Machine-learning estimates, not calculations

When the vacancy-vacancy pair (V_{Ga}–V_{Ga}) in wurtzite gallium mononitride [P6₃mc, no. 186] is calculated with ML-predicted HSE06 (remark: shallow levels aren't counted), the trap level E_t − E_v (1+/0) is 0.5 eV.
When interstitial Cu next to interstitial Ni in diamond cubic Si [Fd-3m] is calculated with surrogate HSE06 (remark: shallow levels aren't counted), the trap level E_t − E_v (1+/0) is 0.97 eV.
When the S-Zr pair (S_{N}–Zr_{Si}) in β-trisilicon tetranitride [P6₃/m, no. 176] is calculated with ML-estimated HSE06 (remark: shallow levels aren't counted), the trap depth E_c − E_t (2-/3-) is 0.32 eV.
We ran ML-predicted HSE06 on the Si-Na pair (Si_{In}–Naᵢ) in c-indium sesquioxide and found that its E_bind for Si_{In}¹⁺ + Naᵢ¹⁺ -> (Si_{In}-Naᵢ)²⁺ (positive = bound) is 0.08 eV.
We ran ML-predicted HSE06 on the Be-Li pair (Be_{Zr}–Li_{Si}) in zircon (ZrSiO₄) and found that its E_bind for neutral pair from neutral constituents (positive = bound) is 2.17 eV.
When the Lu-Cu pair (Lu_{Ti}–Cuᵢ) in tetragonal strontium titanium oxide is calculated with ML-HSE06 (remark: shallow levels aren't counted), the trap level E_t − E_v (2+/1+) is 0.48 eV.
When Cd on La's site next to interstitial H in hexagonal La2O3 [P-3m1] is calculated with ML-estimated HSE06, the E_bind for Cd_{La}¹⁻ + Hᵢ¹⁻ -> (Cd_{La}-Hᵢ)²⁻ (positive = bound) is 0.17 eV.
We ran ML-predicted r2SCAN on Te migration by the vacancy mechanism in Al2O3 [C2/m] (θ-phase, on O's site, paired with a vacancy of O, charge 0) and found that its migration barrier is 4.26 eV.
We ran ML-estimated HSE06 on Hf on Cd's site next to interstitial Te in zinc-blende CdTe [F-43m] and found that its E_bind for Hf_{Cd}²⁺ + Teᵢ⁰ -> (Hf_{Cd}-Teᵢ)²⁺ (positive = bound) is 0.4 eV.
When interstitial Fe diffusion in anatase titanium(IV) oxide (q = +2) is calculated with ML-estimated r2SCAN, the migration barrier is 0.79 eV.
When the W-W pair (W_{Hf}–W_{Hf}) in baddeleyite-type hafnium dioxide is calculated with ML-HSE06 (remark: shallow levels aren't counted), the trap level E_t − E_v (2-/3-) is 5.51 eV.
We ran ML-predicted HSE06 on the S-Co pair (S_{Se}–Coᵢ) in 2H-tungsten(IV) selenide and found that its E_bind for S_{Se}⁰ + Coᵢ¹⁺ -> (S_{Se}-Coᵢ)¹⁺ (positive = bound) is 0.01 eV.
We ran estimated HSE06 on the S-Sb pair (S_{As}–Sb_{Ga}) in CuAu-I ordered In₀.₅Ga₀.₅As [P4̄m2, no. 115] (an ordered alloy) and found that its E_bind for p-type limit, E_F = E_v (positive = bound) is -0.92 eV.
When the P-Li pair (P_{Si}–Liᵢ) in sinoite (disilicon dinitride oxide) is calculated with ML-predicted HSE06, the E_bind for P_{Si}¹⁺ + Liᵢ¹⁺ -> (P_{Si}-Liᵢ)²⁺ (positive = bound) is -0.79 eV.
When C on P's site next to Ti on In's site in zinc-blende InP [F-43m] is calculated with ML-HSE06, the E_bind for p-type limit, E_F = E_v (positive = bound) is 0.41 eV.
We ran estimated HSE06 on the In-O pair (In_{Hf}–Oᵢ) in hafnon (hafnium(IV) silicate) and found that its E_bind for In_{Hf}¹⁻ + Oᵢ¹⁺ -> (In_{Hf}-Oᵢ)⁰ (positive = bound) is 0.81 eV.
When the Cd-I pair (Cd_{Sn}–I_{O}) in α-tin(II) oxide is calculated with ML-HSE06, the E_bind for neutral pair from neutral constituents (positive = bound) is 0.55 eV.
We ran estimated HSE06 on the N-Sb pair (N_{Ge}–Sb_{Si}) in zinc-blende Si₀.₅Ge₀.₅ [F4̄3m, no. 216] (an ordered alloy) and found that its E_bind for N_{Ge}¹⁻ + Sb_{Si}¹⁺ -> (N_{Ge}-Sb_{Si})⁰ (positive = bound) is 1.29 eV.
When O-site N adjacent to vanadium in an interstitial position in wurtzite beryllium monoxide is calculated with estimated HSE06 (remark: shallow levels aren't counted), the trap level E_t − E_v (2+/1+) is 3.45 eV.
We ran ML-predicted HSE06 on the Si-H pair (Si_{Zr}–Hᵢ) in ordered Hf₀.₅Zr₀.₅O₂ [Pc, no. 7] (an ordered alloy) and found that its E_bind for neutral pair from neutral constituents (positive = bound) is 1.08 eV.
We ran estimated HSE06 on the Ge-O pair (Ge_{Cu}–Oᵢ) in Cu₂O (dicopper oxide) [Pn3̄m, no. 224] and found that its E_bind for Ge_{Cu}⁰ + Oᵢ¹⁻ -> (Ge_{Cu}-Oᵢ)¹⁻ (positive = bound) is 1.31 eV.
When the La-Sb pair (La_{Ga}–Sb_{Ga}) in monoclinic gallia is calculated with ML-predicted HSE06 (remark: shallow levels aren't counted), the trap level E_t − E_v (2+/0) is 3.37 eV.
We ran ML-estimated HSE06 on the As-Ti pair (As_{B}–Ti_{B}) in hexagonal boron nitride (remark: shallow levels aren't counted) and found that its trap level E_t − E_v (1+/0) is 2.93 eV.
We ran ML-predicted r2SCAN on interstitial Ru diffusion in wurtzite zinc monoxide (q = 0) and found that its migration barrier is 1.19 eV.
We ran estimated HSE06 on Cl on C's site next to S on C's site in 4H-SiC [P63mc] and found that its E_bind for Cl_{C}²⁺ + S_{C}²⁺ -> (Cl_{C}-S_{C})⁴⁺ (positive = bound) is -1.61 eV.
We ran ML-estimated HSE06 on B on Sn's site next to N on O's site in rutile SnO2 [P42/mnm] (remark: shallow levels aren't counted) and found that its trap level E_t − E_v (2+/1-) is 1.78 eV.
When the K-Mg pair (K_{Y}–Mg_{Y}) in cubic yttrium(III) oxide [Ia3̄, no. 206] is calculated with ML-HSE06, the E_bind for K_{Y}⁰ + Mg_{Y}⁰ -> (K_{Y}-Mg_{Y})⁰ (positive = bound) is 1.27 eV.
We ran ML-predicted HSE06 on Sn on C's site next to interstitial Li in C [Fd-3m] and found that its E_bind for neutral pair from neutral constituents (positive = bound) is 1.37 eV.
We ran ML-HSE06 on the O-Y pair (O_{N}–Y_{Al}) in wurtzite aluminium nitride [P6₃mc, no. 186] and found that its E_bind for O_{N}⁰ + Y_{Al}⁰ -> (O_{N}-Y_{Al})⁰ (positive = bound) is 0.92 eV.
When Bi migration by the interstitial mechanism in ZnTe [F-43m] (zinc-blende, charge -1) is calculated with ML-r2SCAN, the migration barrier is 0.96 eV.
When the Y–vacancy pair moving on the Ga sublattice in zinc-blende gallium monophosphide (q = -3) is calculated with ML-predicted HSE06, the migration barrier is 2.33 eV.
We ran surrogate HSE06 on Mn on Mg's site next to Ti on Mg's site in MgO [Fm-3m] (remark: shallow levels aren't counted) and found that its trap level E_t − E_v (2+/1+) is 3.06 eV.